Rough figures, taken from calculations and perturbed at random

compound; space group; case; method; remark; result
c-In2O3; -; indium vacancy beside molybdenum on the indium site; approximate HSE06; -; binding energy (positive if they attract) (between neutral defects) 4.05 eV
α-Al2O3; -; one Y atom in place of a host Al atom immediately neighbouring the O vacancy; approximate HSE06; -; complex binding energy for total charge -2 1.74 eV
wurtzite GaN; P63mc; O on N's site next to Sn on Ga's site; approximate HSE06; -; binding energy in the neutral charge state 0.48 eV
BN; F-43m; Mg_B-V_N pair; approximate HSE06; v_N can rearrange into a lower defect; binding energy (positive if they attract) (Fermi level at the valence band's top) 3.22 eV
Si-I; -; complex of Pt at a site normally held by Si and Ge occupying one Si site at nearest-neighbour separation; approximate HSE06; -; neutral complex dissociation energy -0.1 eV
α-quartz SiO2; -; P on the Si sublattice next to an interstitial F atom; approximate HSE06; F_i can rearrange into a lower defect; binding energy (positive if they attract) (P_Si(+1) + F_i(0) → P_Si–F_i(+1)) 0.38 eV
rock-salt MgO; -; F at an O site beside B replacing a Mg atom; approximate HSE06; B_Mg–F_O can rearrange into a lower defect; binding energy in the neutral charge state 1.54 eV
rhombohedral LaAlO3; R-3c; complex of F in place of one O atom and Si on the Al site; approximate HSE06; -; binding energy, neutral complex from neutral partners -0.66 eV
zircon-type HfSiO4; -; silicon in place of one hafnium atom paired with yttrium on the hafnium site; approximate HSE06; -; complex binding energy, Si_Hf(-1) + Y_Hf(-1) → Si_Hf–Y_Hf(-2) 0.21 eV
zinc-blende SiGe; -; Ga at a Si site paired with Sb at a Si site, an ordered alloy; approximate HSE06; -; binding energy when E_F lies at the valence band's top 0.07 eV
wurtzite ZnO; -; Cu atom occupying a Zn site paired with Ga substituting for Zn; approximate HSE06; -; charge-neutral pair binding energy 0.59 eV